# A fitted model's guesses (not first-principles results)

We ran ML-r²SCAN on PtPrSi (Imma) (remark: 4f levels left out) and found that its predicted band gap is 0.00 eV.
When LaY₆As₃Se₂ (C2/m) is calculated with ML-r²SCAN+rVV10, the plasma frequency is 3.06 eV.
When La6Ti14Ag15Ge11 (R-3m) is calculated with ML-r²SCAN, the energy of formation is -0.42 eV per atom.
When the (011̄2) surface of Rh₂GaAl₁₆Mg₃Y (P3m1) is calculated with an ML model of the study of adsorption in HSE06 (starting from r²SCAN's structures), the adsorption energy of H by HSE06 is -0.37 eV.
We ran ML-r²SCAN on NbTiNaO₅ (Cmc2₁) and found that its static permittivity is 30.8.
We ran ML-r²SCAN on Na2Zn2Al7P9 (P3m1) and found that its mean lattice thermal conductivity with one isotope of each element at 300 K by the Boltzmann equation in r2SCAN is 6.5 W/(m K).
We ran ML-r²SCAN on the (001) surface of Nd5Cu5O13 (P2/m) and found that its surface energy is 0.99 J/m².
We ran ML-r²SCAN on Ba₂Sn₈P₂Rh₁₁ (P4/mmm) and found that its bulk modulus is 99 GPa.
When SnZnAl₄K₂Sb₁₂ (P1) is calculated with ML-r²SCAN+rVV10, the hole mass is 0.61 m_e.
We ran ML-HSE on a phosphorus-on-silicon substitution (PSi) in zinc orthosilicate (Zn₂SiO₄) (Pnma) (remark: further charges may be stable) and found that its transition level above valence band (+1/0) is 4.75 eV.
When AlCr₃P₁₂Ru₃ (P1̄) is calculated with ML-G0W0 with spin-orbit coupling, the predicted band gap is 0.49 eV.
We ran ML-r²SCAN on the neutral rhodium vacancy (VRh) in Pt₃RhW₂ (Cm) (Rh-rich conditions) and found that its defect formation energy is 2.35 eV.
We ran ML-r²SCAN on (Li,Mo)O_x-inserted amorphous SiO₂/HfO₂ (inserted cations: 75% Li, 25% Mo) (remark: a learned potential made the glass; this method failed a lab check; the HfO2 is largely crystalline) and found that its threshold shift is -0.866 V.
We ran ML-HSE06+SOC on the interface of InGaSb (In content 31.25%) with InP, (001) orientation, at the in-plane lattice constant of InP (remark: this method failed a lab check) and found that its hole barrier from the first layer into the second is 1.40 eV.
We ran ML-r²SCAN with HSE06 band edges on a phosphorus-on-silicon substitution (PSi) in RuFeTiSi (F4̄3m) (defect formation energy minimized over growth conditions) (remark: further charges may be stable) and found that its formation energy with Fermi level in mid gap is 1.81 eV.
When C₆H₇N₃OS (P1̄) is calculated with ML-r²SCAN+rVV10, the hole mass is 6.6 m_e.